ML estimates for known or invented materials (not first-principles results).

Sr5Sb3F (space group I4/mcm, tetragonal), Sr hopping between interstitial positions, ion charge: 2, path: the easiest
functional: ML-HSE06 on a learned potential's paths
migration energy ΔE_m: 0.21 eV

Cs20As4PoS15F8 (space group Cm, monoclinic)
functional: ML-HSEsol
E_form: -1.55 eV per atom

BaNi2(NbO4)2 (space group R-3), (0001) surface, from the bulk band edges
functional: ML-HSE06
VBM depth below vacuum: 5.82 eV

LaPdAlN (space group P4/nmm)
functional: ML-r2SCAN
E_form: -1.20 eV per atom

Mn2N (space group Pnnm)
functional: ML-r2SCAN
average linear thermal expansion coefficient at room temperature: 12.4 ppm/K

NaLaPS3 (space group Cmcm), (001) surface, from the bulk band edges
functional: ML-HSE06
VBM depth below vacuum: 5.18 eV

Sr5MnFeSiRu6 (space group I-43m, cubic)
functional: ML-r2SCAN
plasma energy: 2.40 eV

In2S3 (0001) surface (space group P321, trigonal)
functional: ML-r2SCAN+rVV10
surface energy: 0.22 J m⁻²